| Compound | Symmetry | Functional | Remark | Result |
|---|---|---|---|---|
| RbCsAgBi | #38 | ML-r²SCAN+rVV10 | - | atomization energy per atom with SOC 2.1 eV per atom |
| MgTiN2 | #166 | ML-r²SCAN | - | m*h,∥c 1.5 m_e |
| ZrIr2V | #123 | ML-r²SCAN | - | interband ε2 at 1 eV 37 |
| Ba2Al2Si2Sb | #44 | ML-r²SCAN | - | unscreened plasma energy (minimum over polarisation directions) 1.4 eV |
| CsGd2CuTe4 | #12 | ML-r²SCAN | - | estimated direct band gap with SOC 0.8 eV |
| La3AlCrS7 | #173 | ML-r²SCAN | - | magnetic moment per atom 0.07 Bohr magnetons per atom |
| Gd2V2O7 (110) surface | #227 | ML-r²SCAN | - | tensile surface stress τ averaged over in-plane directions 0.9 N/m |
| CdCu2SiSe2S2 | #1 | ML-r²SCAN + SOC | - | CB spin splitting 0 meV |
| ThRhPd | #189 | ML-r²SCAN | - | interband ε2 at 5 eV 12 |
| copper magnesium tin selenide | #31 | ML-r²SCAN + SOC | - | r2SCAN-calculated gap including spin-orbit effects 0.2 eV |
| SrZnPdF6 | P-1 | ML-r²SCAN | - | bulk modulus −V(∂P/∂V) 59 GPa |
| OsOBr4 | #14 | ML-r²SCAN+rVV10 | - | density 5.4 g/cm³ |
| Sc2GdPt9 | #139 | ML-r²SCAN | - | Drude plasma energy (maximum over directions) 4.5 eV |
| ZrNbMn2 | #225 | ML-r²SCAN | - | real part of the dielectric function at 633 nm 1 |
| GdPt5Sb | R-3 | ML-r²SCAN | probably metallic, and in good metals electrons carry most of the heat | minimum lattice thermal conductivity 0.60 W/mK |
| K3InB2S9 | #160 | ML-r²SCAN | - | largest ωLO among the polar modes 866 cm^-1 |
| Zr6MgSb2 | #189 | ML-r²SCAN | - | total DOS at the Fermi energy 0.55 per eV per atom |
| In3Cu | #136 | ML-r²SCAN | - | lowest plasmon energy 12 eV |
| La8VTe7 | Fm-3m | ML-r²SCAN+rVV10 | - | magnetic moment per atom 0.00 Bohr magnetons per atom |
| La2Mn3Ni4Al3 | #191 | ML-r²SCAN | - | largest atomic magnetic moment 3.8 Bohr magnetons |
| C11H11NO4S | P-1 | ML-r²SCAN+rVV10 | - | magnetic moment per atom 0.00 Bohr magnetons per atom |
| AgMn2Pd9 | #123 | ML-r²SCAN | - | elastic stiffness C33 200 GPa |
| Ti3Zr2Bi2 | #12 | ML-r²SCAN | - | Fermi-level DOS including spin-orbit effects 0.54 per eV per atom |
| ZrSeOBr2 | #2 | ML-r²SCAN + SOC | - | r2SCAN-calculated gap including spin-orbit effects 1.5 eV |